| compound | space group | system | theory | result |
|---|---|---|---|---|
| Co2NbZr3B4(1 1 -2) surface | Pm, No. 6 | - | ML-r2SCAN meta-GGA | *OH adsorption energy ΔE from r2SCAN -2.2 eV |
| Sn2Te3 | P-3m1 | (0001) surface | ML-RPBE | Ead of H using RPBE 0.7 eV |
| Zr3TiO8 | Fdd2 | (011) surface | an ML model of the study of adsorption in HSE06+D4 (starting from r2SCAN's structures) | HSE06-D4 adsorption energy of OH 1.6 eV |
| VLiS2(1 0 3) surface | I-42d, No. 122 | - | ML-r2SCAN meta-GGA | meta-GGA (r2SCAN) adsorption energy for *H -0.1 eV |
| Zn2SbN3(1 0 0) surface | Cmc21, No. 36 | - | an ML model of the study of adsorption in HSE06+D4 (starting from r2SCAN's structures) | HSE06-D4 adsorption energy of OH 1.2 eV |
| AlSn2Th2(2 0 1) surface | P4/mbm, No. 127 | - | ML-r2SCAN meta-GGA | meta-GGA (r2SCAN) adsorption energy for *O -2.8 eV |
| BiAl2InSb2(0 1 1) surface | Pc, No. 7 | - | ML-RPBE | Ead of H using RPBE 0.4 eV |
| Zn3As2O8(0 1 1) surface | P21/c, No. 14 | - | an ML model of the study of adsorption in HSE06 (starting from r2SCAN's structures) | CO adsorption energy (HSE06) -0.4 eV |
| VTi3C2As2(01-11) surface | P3m1, No. 156 | - | an ML model of the study of adsorption in HSE06 (starting from r2SCAN's structures) | E_ads(O) from HSE06 -1.1 eV |
| TiGe3O8(0 1 1) surface | Immm, No. 71 | - | an ML model of the study of adsorption in HSE06+D4 (starting from r2SCAN's structures) | HSE06-D4 adsorption energy of H2O -1.3 eV |
| CuYCaAs2(10-10) surface | P63mc, No. 186 | - | ML-RPBE | Ead of H using RPBE 0.1 eV |
| Bi4NiLa2(1 1 0) surface | P-4m2, No. 115 | - | ML-RPBE | Ead of H using RPBE -0.2 eV |
| V3NaN4(0 0 1) surface | P-1, No. 2 | - | an ML model of the study of adsorption in HSE06+D4 (starting from r2SCAN's structures) | ΔE_ads of H (HSE06-D4) -0.4 eV |
| AlNiCu2(1 1 0) surface | P4mm, No. 99 | - | ML-r2SCAN meta-GGA | *NH3 adsorption energy ΔE from r2SCAN -0.8 eV |
| Pd7Zn4Ti3La4(1 0 2) surface | P4/mmm, No. 123 | - | ML-RPBE | Ead of N using RPBE -2.1 eV |
| Cu6Ga3Zn3Mn3Si5(1 1 0) surface | F-43m, No. 216 | - | an ML model of the study of adsorption in HSE06 (starting from r2SCAN's structures) | E_ads(O) from HSE06 -0.5 eV |